tetragonal MgAs2 [I4122, No. 98], Ga_As center
functional: ML-HSE06
remark: further charges may be stable
transition level above valence band (+1/0): 0.52 eV